Machine-learning estimates, not calculations

Q: What does ML-predicted DFT-HSE06 give for the complex formed by niobium incorporated on the silicon sublattice and a hafnium vacancy defect (NbSi–VHf) in zircon-type hafnium(IV) silicate?
A: The association energy for EF = Ev + Eg/2 (energy released on pairing) is 2.24 eV.

Task: estimate the ML-predicted DFT-HSE06 result for the complex formed by interstitial copper and interstitial iron (Cu_i–Fe_i) in ordered Hf0.5Zr0.5O2 in #7 (an ordered alloy).
Answer: association energy for (Cu_i–Fe_i)[5+] from Cu_i[2+] + Fe_i[3+] (energy released on pairing) -0.74 eV

Q: What does ML-predicted DFT-HSE06 give for the complex formed by nitrogen incorporated on the sulfur sublattice and interstitial copper (N_S–Cu_i) in sphalerite (zinc monosulfide)?
A: The association energy for (N_S–Cu_i)[0] from N_S[-] + Cu_i[+] (energy released on pairing) is 1.09 eV.

Q: What does ML-predicted DFT-HSE06 give for Lu on Si's site next to interstitial F in 4H-SiC in P63mc?
A: The association energy for (Lu_Si–F_i)[0] from Lu_Si[-] + F_i[+] (energy released on pairing) is 1.55 eV.

Task: estimate the estimated DFT-HSE06 result for the complex formed by tantalum incorporated on the hafnium sublattice and interstitial chromium (Ta_Hf–Cr_i) in monoclinic hafnium(IV) oxide.
Answer: association energy for neutral defects (energy released on pairing) 0.56 eV

Q: What does ML-estimated DFT-HSE06 give for Re on Mo's site next to interstitial Cu in 2H-MoS2 in P63/mmc?
A: The association energy for (Re_Mo–Cu_i)[+] from Re_Mo[0] + Cu_i[+] (energy released on pairing) is 0.1 eV.

Q: What does ML-DFT-HSE06 give for Fe on Ga's site next to interstitial Mn in β-Ga2O3 in C2/m?
A: The association energy for n-type limit, EF = Ec (energy released on pairing) is 0.41 eV.

Task: estimate the ML-estimated DFT-HSE06 result for the complex formed by potassium incorporated on the aluminum sublattice and scandium incorporated on the aluminum sublattice (KAl–ScAl) in wurtzite aluminium nitride in #186.
Answer: association energy for (K_Al–Sc_Al)[-] from K_Al[-] + Sc_Al[0] (energy released on pairing) 0.13 eV

Q: What does surrogate DFT-HSE06 give for the complex formed by manganese incorporated on the zirconium sublattice and an oxygen vacancy defect (MnZr–VO) in monoclinic zirconium(IV) oxide in #14?
A: The association energy for (Mn_Zr–Vac_O)[3-] from Mn_Zr[2-] + Vac_O[-] (energy released on pairing) is 0.4 eV.

Q: What does ML-DFT-HSE06 give for the complex formed by gallium incorporated on the indium sublattice and a phosphorus-on-indium antisite defect (GaIn–PIn) in zinc-blende indium monophosphide in #216?
A: The association energy for (Ga_In–P_In)[0] from Ga_In[0] + P_In[0] (energy released on pairing) is 0.09 eV.

Task: estimate the surrogate DFT-HSE06 result for Ga on Sb's site next to N on Sb's site in zinc-blende GaSb in F-43m.
Answer: association energy for (Ga_Sb–N_Sb)[-] from Ga_Sb[-] + N_Sb[0] (energy released on pairing) 0.17 eV

Task: estimate the ML-estimated DFT-HSE06 result for the complex formed by interstitial nitrogen and interstitial oxygen (N_i–O_i) in zinc-blende Si0.5Ge0.5 (an ordered alloy).
Answer: association energy for p-type limit, EF = Ev (energy released on pairing) 1.14 eV

Task: estimate the estimated DFT-HSE06 result for the complex formed by lithium incorporated on the tungsten sublattice and phosphorus incorporated on the tungsten sublattice (LiW–PW) in tungstenite (tungsten(IV) sulfide) in #194.
Answer: association energy for neutral defects (energy released on pairing) 0.82 eV

Q: What does ML-DFT-HSE06 give for interstitial Mn next to interstitial Si in diamond cubic Si in Fd-3m?
A: The association energy for n-type limit, EF = Ec (energy released on pairing) is 2.33 eV.

Task: estimate the estimated DFT-HSE06 result for the complex formed by a silicon-on-nitrogen antisite defect and interstitial chromium (Si_N–Cr_i) in β-trisilicon tetranitride.
Answer: association energy for n-type limit, EF = Ec (energy released on pairing) 0.56 eV

Q: What does ML-DFT-HSE06 give for the complex formed by a substitutional palladium impurity and interstitial carbon (Pd_Ge–C_i) in diamond-cubic germanium?
A: The association energy for (Pd_Ge–C_i)[0] from Pd_Ge[0] + C_i[0] (energy released on pairing) is 1.35 eV.

Task: estimate the ML-predicted DFT-HSE06 result for the complex formed by phosphorus incorporated on the yttrium sublattice and an oxygen vacancy defect (PY–VO) in cubic yttrium sesquioxide.
Answer: association energy for (P_Y–Vac_O)[2-] from P_Y[2-] + Vac_O[0] (energy released on pairing) 1.63 eV

Task: estimate the ML-predicted DFT-HSE06 result for the complex formed by copper incorporated on the titanium sublattice and fluorine incorporated on the oxygen sublattice (CuTi–FO) in anatase titanium(IV) oxide.
Answer: association energy for (Cu_Ti–F_O)[2-] from Cu_Ti[3-] + F_O[+] (energy released on pairing) 0.63 eV

Task: estimate the surrogate DFT-HSE06 result for the complex formed by indium incorporated on the gallium sublattice and oxygen incorporated on the phosphorus sublattice (InGa–OP) in zinc-blende gallium monophosphide in #216.
Answer: association energy for EF = Ev + Eg/2 (energy released on pairing) 0.37 eV

Task: estimate the ML-predicted DFT-HSE06 result for the complex formed by germanium incorporated on the gallium sublattice and tungsten incorporated on the gallium sublattice (GeGa–WGa) in zinc-blende gallium monoarsenide in #216.
Answer: association energy for neutral defects (energy released on pairing) 0.35 eV

Q: What does ML-DFT-HSE06 give for a vacancy of O next to interstitial Co in wurtzite BeO in P63mc?
A: The association energy for (Vac_O–Co_i)[2-] from Vac_O[-] + Co_i[-] (energy released on pairing) is 3.79 eV.

Task: estimate the estimated DFT-HSE06 result for the complex formed by tantalum incorporated on the aluminum sublattice and an aluminum vacancy defect (TaAl–VAl) in B3 aluminium arsenide.
Answer: association energy for (Ta_Al–Vac_Al)[2+] from Ta_Al[2+] + Vac_Al[0] (energy released on pairing) 0.35 eV

Q: What does estimated DFT-HSE06 give for the complex formed by yttrium incorporated on the silicon sublattice and zirconium incorporated on the silicon sublattice (YSi–ZrSi) in α-quartz silicon(IV) oxide?
A: The association energy for (Y_Si–Zr_Si)[+] from Y_Si[+] + Zr_Si[0] (energy released on pairing) is 0.74 eV.

Task: estimate the surrogate DFT-HSE06 result for the complex formed by sodium incorporated on the calcium sublattice and zirconium incorporated on the calcium sublattice (NaCa–ZrCa) in α-calcium difluoride.
Answer: association energy for (Na_Ca–Zr_Ca)[+] from Na_Ca[-] + Zr_Ca[2+] (energy released on pairing) 0.97 eV

Task: estimate the ML-predicted DFT-HSE06 result for Si on Cd's site next to interstitial H in zinc-blende CdTe in F-43m.
Answer: association energy for neutral defects (energy released on pairing) 1.35 eV

Q: What does ML-estimated DFT-HSE06 give for the complex formed by tantalum incorporated on the tin sublattice and tellurium incorporated on the oxygen sublattice (TaSn–TeO) in rutile tin(IV) oxide in #136?
A: The association energy for EF = Ev + Eg/2 (energy released on pairing) is 0.16 eV.

Q: What does ML-predicted DFT-HSE06 give for the complex formed by arsenic incorporated on the nitrogen sublattice and fluorine incorporated on the nitrogen sublattice (AsN–FN) in wurtzite gallium mononitride?
A: The association energy for n-type limit, EF = Ec (energy released on pairing) is 0.84 eV.

Q: What does ML-predicted DFT-HSE06 give for the complex formed by a scandium vacancy defect and interstitial sodium (Vac_Sc–Na_i) in bixbyite scandium sesquioxide?
A: The association energy for n-type limit, EF = Ec (energy released on pairing) is 2.11 eV.

Task: estimate the ML-DFT-HSE06 result for the complex formed by indium incorporated on the titanium sublattice and magnesium incorporated on the strontium sublattice (InTi–MgSr) in antiferrodistortive strontium titanium trioxide.
Answer: association energy for (In_Ti–Mg_Sr)[0] from In_Ti[-] + Mg_Sr[0] + h⁺ (energy released on pairing) 0.14 eV

Task: estimate the ML-DFT-HSE06 result for the complex formed by barium incorporated on the copper sublattice and carbon incorporated on the copper sublattice (BaCu–CCu) in cuprite (red copper oxide).
Answer: association energy for (Ba_Cu–C_Cu)[0] from Ba_Cu[+] + C_Cu[-] (energy released on pairing) 1.33 eV

Task: estimate the estimated DFT-HSE06 result for the complex formed by carbon incorporated on the tin sublattice and titanium incorporated on the tin sublattice (CSn–TiSn) in tetragonal tin(II) oxide.
Answer: association energy for neutral defects (energy released on pairing) 0.09 eV

Task: estimate the ML-predicted DFT-HSE06 result for the complex formed by arsenic incorporated on the zinc sublattice and interstitial hydrogen (As_Zn–H_i) in ZnTe (zinc telluride) in #216.
Answer: association energy for (As_Zn–H_i)[2+] from As_Zn[+] + H_i[+] (energy released on pairing) 0.09 eV